| Crystal | Symmetry | Case | Theory | Surface energy σ [J m⁻²] |
|---|---|---|---|---|
| Y3Br4Zn2 | Amm2 | (001) surface | ML-r2SCAN+rVV10 | 0.13 |
| CsSnAs (11$\bar{2}$0) | P6$_3$mc | - | ML-r²SCAN | 0.34 |
| Ta$_2$Mn$_3$Sn (11$\bar{2}$0) | P6$_3$/mmc | - | ML-r²SCAN | 1.85 |
| VOs$_3$B$_8$ (0001) | P6$_3$/mmc | - | ML-r²SCAN | 3.29 |
| C$_{10}$H$_{15}$NO$_2$ (110) | P$\bar{1}$ | - | ML-r²SCAN | 0.06 |
| LiYH$_4$ (112) | I4$_1$/a | - | ML-r²SCAN | 0.60 |
| Tc$_3$CuAl$_2$Si$_3$ (110) | Pmmn | - | ML-r²SCAN | 2.14 |
| CsAgGe2Cl6 | Pa-3 | (210) surface | ML-r²SCAN | 0.11 |
| SrHfSb$_2$ (11$\bar{2}$0) | R$\bar{3}$m | - | ML-r²SCAN | 0.68 |
| Ba7LuPd8 | Pm-3m | (110) surface | ML-r²SCAN | 0.52 |
| Zn$_3$ScInO$_6$ (0001) | R3m | - | ML-r²SCAN | 1.22 |
| NIr (111) | Cmcm | - | ML-r²SCAN | 1.48 |